Estimates from a network trained on simulations for known or invented materials.

ML-r²SCAN run on YMnInS3 [#63], (010) slab finished: E_surf = 0.13 J m-2
ML-r²SCAN run on Ca8Zn3Ni2Sn [P3m1] finished: heat of formation = -0.24 eV per atom
ML-r2SCAN+rVV10 with HSE06 band edges run on P4/mbm V3B2(201) on I41/amd CaCrO4(101) (remark: this method failed a lab check) finished: n-type SBH = 0.17 eV
ML-r2SCAN+rVV10 run on HfTe2 bilayer (remark: this method failed a lab check) finished: interlayer separation energy = 0.310 J m-2